| Crystal | Symmetry | Functional | Shear modulus μ [GPa] |
|---|---|---|---|
| Sr8MgV3O16 | C2/m | ML-r2SCAN+U | 72 |
| Ba4Ca3Mg | P4/mmm | ML-r2SCAN meta-GGA | 7.4 |
| Mg5SeS4 | F-43c | ML-r2SCAN meta-GGA | 21.4 |
| Ca2IrGe3 | P6/mmm | ML-r2SCAN meta-GGA | 42.4 |
| K2TeSe4 | C2/m | ML-r2SCAN meta-GGA | 11.1 |
| MgCo2Fe8Si | P3m1 | ML-r2SCAN meta-GGA | 74 |
| K2Cu3Se3 | Cmc21 | ML-r2SCAN+rVV10 | 15.0 |
| HfZr7Ge4As4 | C2 | ML-r2SCAN meta-GGA | 75 |